Rough figures, taken from calculations and perturbed at random.

When Ga- or In-site Sc at the In0.5Ga0.5P-on-GaAs(001) interface (1.56 × 10¹⁴ atoms per square centimeter) is treated with approximate r²SCAN, the E(Ga site, 8th atomic layer of GaAs) − E(main interface site) is 0.3 eV.
For reference, the approximate r²SCAN site energy when replacing a host atom in the second silicon atomic layer, with the main interface site taken as zero for As_Ge or As_Si at the interface between Si and the Si0.75Ge0.25(001) substrate (1.66 × 10¹⁴ atoms per square centimeter) (remark: the alloy is an ordered stand-in) is -0.05 eV.
We consider F as an interstitial at the interface of GaAs on Ge(110) (1.46×10¹⁴ per cm²), for which the approximate HSE06 interstitial energy in the germanium interior with respect to the main interface site is 0.24 eV.
Within the approximate r²SCAN approximation, the E(Si site, interior of Si) − E(main interface site) for Zn incorporated on Ge or Si sites at the boundary between the Si0.75Ge0.25 layer and the underlying Si(001) (1.69 × 10¹⁴ atoms per square centimeter) (remark: the alloy is an ordered stand-in) takes the value 0.3 eV.
What does approximate HSE06 give for the energy change on moving from the main interface site to an interstitial site in the interface of interstitial fluorine at the interface of Si0.5Ge0.5 grown on (111)-oriented silicon (1.95 × 10¹⁴ atoms per square centimeter) (remark: the alloy is an ordered stand-in)? about -0.05 eV.
Approximate HSE06 | interstitial lithium at the interface of Si0.75Ge0.25 grown on (001)-oriented silicon (1.69 × 10¹⁴ atoms per square centimeter) (remark: the alloy is an ordered stand-in) | interstitial energy in the silicon interior with respect to the main interface site | about 0.06 eV
